Every entry in this file is a machine-learned estimate of what the listed functional would return, not a calculated or measured result. Some random noise has been added.

The table lists the ML-predicted r2SCAN+rVV10 interfacial work of separation for a film of Ni(111) on rutile-structured TiO2(101) with a sheet density of 8.0e14 O atoms per cm² at the interface (remark: this method failed a lab check: a work of adhesion's change between two substrates) as 0.7 J m⁻².
Modelling the Pt(001)/NaTaO3(120) stack with Cr at 1.00 monolayer coverage between the layers (remark: this method failed a lab check: a work of adhesion's change between two substrates) with ML-predicted r2SCAN+rVV10, one finds that the relaxed work of adhesion is about 2.2 J m⁻².
With the ML-predicted r2SCAN functional, the relaxed separation work for a layer of Ir(001) on a substrate of Ta3N5(011) with F at 2.7 atoms per nm² sandwiched between them (remark: not checked against measurements) works out to 1.80 J m⁻².
Method: ML-predicted r2SCAN; property: interfacial work of separation (both surfaces relaxed, impurity retained by the one that binds it more strongly); structure: Cr(110) on Pd2Si(10-11) with F at a dose of 1.3e15 cm^-2 trapped beneath the film (remark: not checked against measurements); value: about 0.04 J m⁻².
[ML-predicted r2SCAN] The relaxed work of separation (cost per unit area of detaching the film, with the impurity on the more favourable face) for Co(0001) bonded to corundum-structured In2O3(11-20) with a sheet density of 3.6e14 Al atoms per cm² in between (remark: not checked against measurements) is 1.75 J m⁻².
If you need the relaxed work of separation (cost per unit area of detaching the film, with the impurity on the more favourable face) for a film of Pd(111) on ZnO(10-10) with an amount of Cl equivalent to 0.60 ML at the interface (remark: not checked against measurements), ML-predicted r2SCAN gives 0.4 J m⁻².
Next is the Ca(001)/β-gallia-structured Ga2O3(100) interface after the addition of 1.33 ML of B (remark: this method failed a lab check: a work of adhesion's change between two substrates), where ML-predicted r2SCAN+rVV10 puts the impurity-modified work of separation at 1.30 J m⁻².
Evaluating the work of separation after relaxation for Cr(110) in contact with PbWO4(101) across an interface containing an amount of F equivalent to 1/4 ML (remark: this method failed a lab check: a work of adhesion's change between two substrates) with ML-predicted r2SCAN+rVV10 gives 0.7 J m⁻².
The ML-predicted r2SCAN+rVV10 functional places the work of separation (relaxed, with the impurity staying on whichever surface gives the lower energy) for an interface holding B at an areal density of 10.1 nm^-2 between CuAu(101) and LiF(001) (remark: this method failed a lab check: a work of adhesion's change between two substrates) at about 0.5 J m⁻².
With ML-predicted r2SCAN, the relaxed separation energy per unit area for NiAl(110) on VC(001) with 5.2 Cl atoms per square nanometre trapped beneath the film (remark: not checked against measurements) is 0.09 J m⁻².
Within the ML-predicted r2SCAN approximation, the work of separation after relaxation for the Pt(111)/α-cristobalite-structured SiO2(101) stack with Cr at an areal density of 7.3 nm^-2 between the layers (remark: not checked against measurements) takes the value about 0.65 J m⁻².
